Source of all values: a machine-learned model estimating the named method's output, not calculations or measurements. Some random noise has been added.

The short answer is that the estimated r2SCAN bulk-to-interface segregation energy for substitutional sulfur on the Ge site at the boundary between Ge(111) and a film of TaSi₂ (CrSi2 type) (remark: an idealized interface) is -2.0 eV.
The estimated r2SCAN result for the bulk-to-interface segregation energy of Pt on Si(001) with the Sb_Si substitutional defect at the interface (remark: an idealized interface) is -0.9 eV.
Property: segregation energy (best interface site versus semiconductor bulk, negative values favour pile-up); system: the sulfur interstitial at the SiGe(110) face beneath a layer of Fe₃Si (D03) (remark: an idealized interface); estimated r2SCAN value: -3.1 eV.
With the estimated r2SCAN functional, the bulk-to-interface transfer energy (dopant energy at the best interface site minus that in the semiconductor) for bismuth at a site normally held by Ge at the plane of contact between Ti₂Ga₃ (relaxed from COD 1522704) and Ge(111) (remark: an idealized interface) works out to -1.43 eV.
In estimated r2SCAN, the interfacial segregation energy associated with substitutional magnesium where IrSn₂ meets SiGe(001) (remark: an idealized interface) is -3.0 eV.
Entry for a single niobium interstitial placed at the SrSi-on-SiGe(110) interface (remark: an idealized interface): estimated r2SCAN interface segregation energy (referenced to the dopant inside the semiconductor, negative if the best interface site attracts it) = -2.23 eV.
Estimated r2SCAN predicts the dopant segregation energy (positive if the dopant prefers the semiconductor interior to every interface site) for one oxygen atom in an interstitial position placed at the amorphous Y₀.₈Al₀.₂O₁.₅-on-Si(001) interface (remark: an idealized interface; a learned potential made the glass) to be about -2.1 eV.
Modelling a substitutional selenium atom at the Si(001) face beneath a layer of TiB (remark: an idealized interface) with estimated r2SCAN, one finds that the interfacial segregation energy (energy at the preferred interface site, taking the semiconductor interior as zero) is about -2.18 eV.
Estimated r2SCAN puts the energy of segregation (dopant at the optimal interface site minus dopant in the semiconductor) for a single arsenic atom replacing Si located at the Si(001)/Er₅Si₃ boundary (remark: an idealized interface) at -0.82 eV.
Estimated r2SCAN predicts the energy of segregation (dopant at the optimal interface site minus dopant in the semiconductor) for magnesium substituting for Si at the junction of YRh and Si(001) (remark: an idealized interface) to be about -3.1 eV.
Within the estimated r2SCAN approximation, the minimum segregation energy (interface minus semiconductor interior, at the most favourable site) for magnesium at a site normally held by Ge in the interfacial region of Mo₃Si (A15)/Ge(001) (remark: an idealized interface) takes the value about -1.7 eV.
The short answer is that the estimated r2SCAN dopant segregation energy for one zinc atom in an interstitial position where LaCu₂ (relaxed from COD 1524225) meets Si(111) (remark: an idealized interface) is about -2.3 eV.
Method: estimated r2SCAN; property: segregation energy (dopant energy at the best interface site minus that inside the semiconductor); structure: ZrMo₂ on Ge(111) with the chlorine interstitial at the interface (remark: an idealized interface); value: -2.8 eV.
Within estimated r2SCAN, the segregation energy for the cobalt interstitial sitting between the WGe₂ film and the Si(111) surface (remark: an idealized interface) comes to -2.2 eV.
The estimated r2SCAN value of the dopant segregation energy (best interface site relative to the semiconductor interior, negative if the interface is preferred) for an extra platinum atom between lattice sites at the interface that Si(001) forms with amorphous Zr₀.₆Tm₀.₄O₁.₅₄N₀.₁₇ (remark: an idealized interface; a learned potential made the glass) is about -0.8 eV.
Estimated r2SCAN predicts the interface segregation energy (referenced to the dopant inside the semiconductor, negative if the best interface site attracts it) for an extra iron atom between lattice sites at the interface between Nb (bcc) and Ge(111) (remark: an idealized interface) to be -2.91 eV.
Based on estimated r2SCAN, the segregation energy (final minus initial energy as the dopant leaves the semiconductor interior for the best interface site) for substitutional carbon at the interface of PdCu₃ on Si(111) (remark: an idealized interface) is estimated at -1.5 eV.
The estimated r2SCAN number for the energy of segregation (dopant at the optimal interface site minus dopant in the semiconductor) of Ir₂Si (Co2Si type) on Ge(111) with an extra manganese atom between lattice sites at the interface (remark: an idealized interface) is -2.82 eV.
